Properties predicted by machine learning for materials that may not exist:

We ran ML-r2SCAN on WRh4In3 (R-3m) and found that its shear modulus G is 51 GPa.

We ran ML-r2SCAN+U on TlCuO (I4/mmm) and found that its shear modulus G is 9 GPa.

When RbBaPd6Si2 (P6/mmm) is calculated with ML-r2SCAN, the shear modulus G is 22 GPa.

We ran ML-r2SCAN on Zn3Rh2SiO8 (C2/m) and found that its shear modulus G is 70 GPa.

We ran ML-r2SCAN on InZr5Ta2N8 (R-3m) and found that its shear modulus G is 107 GPa.

When Hf2Pt9Ge3 (C2/c) is calculated with ML-r2SCAN, the shear modulus G is 60 GPa.

When Cu4BiSbSe8 (P-62m) is calculated with ML-r2SCAN, the shear modulus G is 15 GPa.

We ran ML-r2SCAN+rVV10 on Pd2S (I41/a) and found that its shear modulus G is 28 GPa.